Yb3CrFeAu6 in R-3m, rhombohedral / ML-DFT-r2SCAN / E_form -0.56 eV atom⁻¹
Si8H4F3P in P21/c, monoclinic, V_P defect / ML-r2SCAN+rVV10 with HSE06 band edges (remark: further charges may be stable) / acceptor ionization energy (0/1−) 1.89 eV
Hf4RhN2 in Cmcm, orthorhombic, (001) face / ML-DFT-r2SCAN / workfunction 3.52 eV
Nb3Fe10Ge5B7 in R3m, rhombohedral / ML-DFT-r2SCAN / intrinsic resistivity at 300 K 87 μΩ-cm